Every entry in this file is a machine-learned estimate of what the listed functional would return, not a calculated or measured result. Some random noise has been added.

Based on ML-estimated r2SCAN, the film-substrate work of separation (including relaxation, with the impurity remaining on the surface where it is more stable) for the In(101)/YF3(010) (β-YF3 structure) stack with 1.4e15 atoms/cm² of B between the layers (remark: not checked against measurements) is estimated at 0.1 J/m2.
The value we adopt for the ML-estimated r2SCAN+rVV10 relaxed interfacial work of separation of an interface holding 3.8 atoms/nm² of Cl between W(110) and C-ended ζ-Fe2N-type W2C(110) (remark: this method has passed no lab check, and failed one on pairs that react) is about 1.5 J/m2.
The relaxed adhesion energy (work per area to split the interface, minimized over which surface keeps the impurity) for orthorhombic perovskite-type LaInO3(100) covered first with H at 2.1 atoms per nm² and then with Ni(111) (remark: this method failed a lab check: a work of adhesion's change between two substrates), according to ML-estimated r2SCAN+rVV10, is 1.6 J/m².
This section concerns Pt(001) bonded to paratellurite-type TeO2(101) with N at a coverage of 0.41 ML in between (remark: not checked against measurements), whose work of separation (relaxed separated slabs minus the joined interface, per unit area, with the impurity on its preferred side) in ML-estimated r2SCAN is 0.0 J/m².
In the case of the Mo(110)/Si-ended CoSi(111) (FeSi structure) boundary decorated with 4.0e14 C atoms per square centimetre (remark: this method has passed no lab check, and failed one on pairs that react), the work of separation from ML-estimated r2SCAN+rVV10 is 4.31 J/m2.
Note that the ML-estimated r2SCAN+rVV10 relaxed interfacial work of separation for W2C(111) (ζ-Fe2N structure) coated with Ag(111), with Cl at 0.92 monolayer coverage at the boundary (remark: this method has passed no lab check, and failed one on pairs that react) is about 1.4 J/m2.
With ML-estimated r2SCAN+rVV10, the relaxed adhesion energy (work per area to split the interface, minimized over which surface keeps the impurity) for Co(0001) deposited over S at a dose of 1.2e15 cm^-2 on BaO(001) (rock salt structure) (remark: this method failed a lab check: a work of adhesion's change between two substrates) is about 0.7 J/m².
Turning to a layer of In(101) on a substrate of Nb-ended NbB2(0001) (aluminium diboride structure) with 4.0 atoms of Ti per square nanometre sandwiched between them (remark: this method has passed no lab check, and failed one on pairs that react), the ML-estimated r2SCAN+rVV10 relaxed adhesion energy (work per area to split the interface, minimized over which surface keeps the impurity) amounts to 3.87 J/m².
When Os(0001) on fluorite-type CaF2(111) with 6.7 Mg atoms per square nanometre trapped beneath the film (remark: not checked against measurements) is treated with ML-estimated r2SCAN, the film-substrate work of separation (including relaxation, with the impurity remaining on the surface where it is more stable) is about 1.1 J/m².
The ML-estimated r2SCAN+rVV10 functional places the work of adhesion (energy per area to part the interface into relaxed surfaces, leaving the impurity where the energy is lower) for an interface holding 7.6e14 Zr atoms per square centimetre between Ni(001) and HfO2(001) (baddeleyite structure) (remark: this method failed a lab check: a work of adhesion's change between two substrates) at 3.3 J/m².
ML-estimated r2SCAN puts the impurity-modified work of separation for Al3Sc(111) on TiSi2(010) (C49 structure) with O impurities at 6.2e14 cm⁻² between them (remark: not checked against measurements) at 1.4 J/m2.
At the ML-estimated r2SCAN level, the work of adhesion (energy per area to part the interface into relaxed surfaces, leaving the impurity where the energy is lower) for the Au(111)/O-ended PdCoO2(0001) (delafossite structure) stack with Si at 6.3 atoms per nm² between the layers (remark: not checked against measurements) is 1.4 J/m².
For reference, the ML-estimated r2SCAN+rVV10 work of separation after relaxation for Ir(001) in contact with LiF(110) (rock salt structure) across an interface containing Cr at 2/3 monolayer coverage (remark: this method failed a lab check: a work of adhesion's change between two substrates) is 1.8 J/m².
Applied to the NiAl(110)/Ta2C(01-12) (anti-CdI2 structure) interface with Mg at a dose of 1.3e15 cm^-2 (remark: not checked against measurements), ML-estimated r2SCAN gives the relaxed work of adhesion as about 1.7 J/m².
The ML-estimated r2SCAN relaxed work of separation (cost per unit area of detaching the film, with the impurity on the more favourable face) for the Cu3Au(111)/IrO2(110) (rutile structure) junction incorporating S at an areal density of 10.0 nm^-2 (remark: not checked against measurements) is 0.9 J/m².
Q: What is the ML-estimated r2SCAN+rVV10 film-substrate work of separation (including relaxation, with the impurity remaining on the surface where it is more stable) for bixbyite-type In2O3(110) coated with Ni(001), with S at a coverage of 2/3 ML at the boundary (remark: this method failed a lab check: a work of adhesion's change between two substrates)? A: 0.66 J/m².
